Estimated by a model fitted to DFT

formula; symmetry; system; functional; remark; result
GaAs; F-43m; Hf migration by the interstitial mechanism, zinc-blende, charge +4; ML-DFT-HSE06; -; migration barrier 2.39 eV
SiC; F-43m; Sn migration by the interstitial mechanism, 3C, charge 0; ML-estimated DFT-r2SCAN; -; migration barrier 2.21 eV
hexagonal gallium(III) nitride; -; Fe–Cl complex (Fe_Ga–Cl_N); estimated DFT-HSE06; shallow levels aren't counted; transition level above valence band (+2/+1) 1.22 eV
zinc-blende CdTe; F-43m; Cd on Te's site next to interstitial Cd; ML-estimated DFT-HSE06; -; binding energy (positive if they attract) (Cd_Te(0) + Cd_i(0) → Cd_Te–Cd_i(0)) 1.06 eV
diamond cubic silicon; -; O–Fe complex (Oᵢ–Feᵢ); ML-predicted DFT-HSE06; shallow levels aren't counted; transition level above valence band (+1/0) 0.75 eV
HfO2; Pca21; Mn on Hf's site next to Mo on Hf's site; ML-DFT-HSE06; shallow levels aren't counted; transition level above valence band (-4/-5) 5.56 eV
Cu2O; Pn-3m; B on Cu's site next to In on Cu's site; ML-DFT-HSE06; shallow levels aren't counted; transition level above valence band (+2/+1) 0.8 eV
alpha-quartz silicon dioxide; -; F–Cr complex (Fᵢ–Crᵢ); ML-predicted DFT-HSE06; -; binding energy (positive if they attract) (Fermi level at the valence band's top) 0.15 eV